Neural-network predictions (not calculations)

ML-DFT-r2SCAN run on Au2Pd6TlPr3K4 [Pmma] finished: plasma frequency = 2.36 eV
ML-r2SCAN, from the Fermi surface run on Ti2Ni2In [P4/mbm] finished: mean plasma frequency = 3.34 eV
ML-r2SCAN, from the Fermi surface run on InPd2Ca [P6_3/mmc] finished: mean plasma frequency = 5.80 eV
ML-DFT-r2SCAN run on ZnRhSc [Imma] finished: plasma frequency = 4.62 eV
ML-DFT-r2SCAN run on GaNb4Ag2 [C2/m] finished: plasma frequency = 4.19 eV
ML-DFT-r2SCAN run on Pt8Sc [I4/mmm] finished: plasma frequency = 5.79 eV
ML-DFT-r2SCAN run on La2Ni2Si [Immm] finished: plasma frequency = 3.02 eV
ML-DFT-r2SCAN run on SnNb2Ir3 [P-3c1] finished: plasma frequency = 3.96 eV
ML-DFT-r2SCAN run on Co13Au2 [P-1] finished: plasma frequency = 5.63 eV
ML-DFT-r2SCAN run on Pd8Pt2Mo [C2/m] finished: plasma frequency = 3.44 eV
ML-r2SCAN, from the Fermi surface run on PbNi2Gd2 [Cmmm] finished: mean plasma frequency = 4.11 eV
ML-DFT-r2SCAN run on Sc3Fe2Ru [C2/m] finished: plasma frequency = 2.22 eV